{"formula": "Ca2Au3Pu", "sg": "Pmm2", "xc": "ML-DFT (r2SCAN)", "cohesion energy calculated with SO coupling [eV atom⁻¹]": 3.81}
{"formula": "TiNb₃Te₆", "sg": "P6₃22", "xc": "ML-r2SCAN+rVV10", "cohesion energy calculated with SO coupling [eV atom⁻¹]": 4.52}
{"formula": "Ga2Pd3In4Sn", "sg": "P-4m2", "xc": "ML-DFT (r2SCAN)", "cohesion energy calculated with SO coupling [eV atom⁻¹]": 3.30}
{"formula": "Ga₂Fe", "sg": "Pnma", "xc": "ML-DFT (r2SCAN)", "cohesion energy calculated with SO coupling [eV atom⁻¹]": 3.39}
{"formula": "VTiN₂", "sg": "I4₁/amd", "xc": "ML-DFT (r2SCAN)", "cohesion energy calculated with SO coupling [eV atom⁻¹]": 6.33}
{"formula": "MgCuIrGa", "sg": "F4̄3m", "xc": "ML-DFT (r2SCAN)", "cohesion energy calculated with SO coupling [eV atom⁻¹]": 3.98}
{"formula": "LaMo2PtB", "sg": "P4/mmm", "xc": "ML-DFT (r2SCAN)", "cohesion energy calculated with SO coupling [eV atom⁻¹]": 5.69}
{"formula": "Cs₂HfBrH₅", "sg": "I4mm", "xc": "ML-r2SCAN+rVV10", "cohesion energy calculated with SO coupling [eV atom⁻¹]": 2.99}
{"formula": "Bi₄O₄ICl₃", "sg": "P4mm", "xc": "ML-r2SCAN+rVV10", "cohesion energy calculated with SO coupling [eV atom⁻¹]": 3.27}
{"formula": "Ti₄CoSb₂", "sg": "I4/mcm", "xc": "ML-DFT (r2SCAN)", "cohesion energy calculated with SO coupling [eV atom⁻¹]": 4.52}
{"formula": "Tl₂InCuBr₆", "sg": "Fm3̄m", "xc": "ML-r2SCAN+rVV10", "cohesion energy calculated with SO coupling [eV atom⁻¹]": 2.61}
{"formula": "MoCrNiMg", "sg": "P4mm", "xc": "ML-DFT (r2SCAN)", "cohesion energy calculated with SO coupling [eV atom⁻¹]": 3.79}
{"formula": "SnAlF₅", "sg": "Pbcm", "xc": "ML-r2SCAN+rVV10", "cohesion energy calculated with SO coupling [eV atom⁻¹]": 4.90}
{"formula": "Ta₂HfSi₂", "sg": "P4/mbm", "xc": "ML-DFT (r2SCAN)", "cohesion energy calculated with SO coupling [eV atom⁻¹]": 6.79}
{"formula": "C₇H₁₉FN₂", "sg": "P2₁", "xc": "ML-r2SCAN+rVV10", "cohesion energy calculated with SO coupling [eV atom⁻¹]": 4.04}
{"formula": "Ti3Zr3CrBi2", "sg": "Pmm2", "xc": "ML-DFT (r2SCAN)", "cohesion energy calculated with SO coupling [eV atom⁻¹]": 4.38}